formula, theory, remark, Ev(β-Al₁.₅Ga₀.₅O₃) - Ev(β-In₀.₂₅Ga₁.₇₅O₃) [eV]
β-Al1.5Ga0.5O3/β-In0.25Ga1.75O3 on β-Al0.75Ga1.25O3(010), an ML model of a dielectric-dependent hybrid with spin–orbit coupling, this method failed a lab check, -0.14